## 1L HfSe2/Mg(10-10) interface
ML-r2SCAN+rVV10 results
unrelaxed separation energy per unit area: 0.64 J/m^2

## 1L Sb2Te3/Os(10-10) interface
ML-r2SCAN+rVV10 results
unrelaxed separation energy per unit area: 3.36 J/m^2

## 1L PbI2/Bi(01-12) interface
ML-r2SCAN+rVV10 results
unrelaxed separation energy per unit area: 0.22 J/m^2

## 1L SnO/VS2 interface
ML-r2SCAN+rVV10 results
unrelaxed separation energy per unit area: 0.26 J/m^2

## monolayer PdS2 on PdTe2
ML-r2SCAN+rVV10 results
unrelaxed separation energy per unit area: 0.30 J/m^2

## 1L MoSSe (S side down)/Sb(0001) interface
ML-r2SCAN+rVV10 results
unrelaxed separation energy per unit area: 0.26 J/m^2

## 1L PdSe2/In(001) interface
ML-r2SCAN+rVV10 results
unrelaxed separation energy per unit area: 0.68 J/m^2

## 1L GaSe/NiSi2(110) interface
ML-r2SCAN+rVV10 results
unrelaxed separation energy per unit area: 0.33 J/m^2

## 1L MoSe2/Ir(111) interface
ML-r2SCAN+rVV10 results
unrelaxed separation energy per unit area: 1.24 J/m^2

## monolayer ZrS2 on PtTe
ML-r2SCAN+rVV10 results
unrelaxed separation energy per unit area: 0.29 J/m^2

## 1L SnS2/Mo(111) interface
ML-r2SCAN+rVV10 results
unrelaxed separation energy per unit area: 7.90 J/m^2

## 1L MoTe2/ZrSiTe interface
ML-r2SCAN+rVV10 results
unrelaxed separation energy per unit area: 0.29 J/m^2

## 1L MoSe2/Cd(10-10) interface
ML-r2SCAN+rVV10 results
unrelaxed separation energy per unit area: 0.43 J/m^2

## 1L PtTe2/Y(10-10) interface
ML-r2SCAN+rVV10 results
unrelaxed separation energy per unit area: 2.87 J/m^2

## 1L GeS/Os(0001) interface
ML-r2SCAN+rVV10 results
unrelaxed separation energy per unit area: 2.40 J/m^2

## 1L α-In2Se3 (octahedral In down)/Zr(10-10) interface
ML-r2SCAN+rVV10 results
unrelaxed separation energy per unit area: 6.34 J/m^2